Machine-learned estimates follow: all values approximate what the named method would give, and none is a calculation or measurement. Some random noise has been added.

With ML-r²SCAN, the segregation energy per atom (most stable interface position minus a position inside the semiconductor) for one iron atom in an interstitial position at the buried interface of Pt3Ga (relaxed from COD 1523390)-covered Si (100) (remark: an idealized interface) is -1.8 eV.
For a system consisting of nitrogen on a host lattice site at the ScNi2Ga (relaxed from COD 1523490)/Si (110) interface (remark: an idealized interface), the ML-r²SCAN interfacial segregation energy is -2.3 eV.
The best-site segregation energy (interface minus semiconductor interior) for an interface between Ti and Si (110) containing a single sodium interstitial (remark: an idealized interface), according to ML-r²SCAN, is -2.7 eV.
Question: For one aluminum atom in an interstitial position at the interface that Si (110) forms with Sr5Ge3 (remark: an idealized interface), what is the bulk-to-interface transfer energy (dopant energy at the best interface site minus that in the semiconductor) in ML-r²SCAN? Answer: -2.31 eV.
The ML-r²SCAN number for the minimum segregation energy (interface minus semiconductor interior, at the most favourable site) of the iron interstitial at the boundary between Si (110) and a film of CaGe (remark: an idealized interface) is about -1.45 eV.
If ML-r²SCAN is used for an interface between a-SiO1.22N0.52 and Si (100) containing a single germanium atom replacing Si (remark: an idealized interface; a learned potential made the glass), the resulting energy of segregation (dopant at the optimal interface site minus dopant in the semiconductor) is 0.1 eV.
We report the ML-r²SCAN segregation energy per atom (most stable interface position minus a position inside the semiconductor) for an extra boron atom between lattice sites at the plane of contact between V and Si (110) (remark: an idealized interface) as -3.4 eV.
For the best-site segregation energy of the arsenic-on-Si substitution at the ErSb (rock salt)/SiGe (110) interface (remark: an idealized interface), ML-r²SCAN yields about -1.6 eV.
For an extra lithium atom between lattice sites at the junction of Cr3Si and Si (110) (remark: an idealized interface), ML-r²SCAN gives the dopant segregation energy as about -1.0 eV.
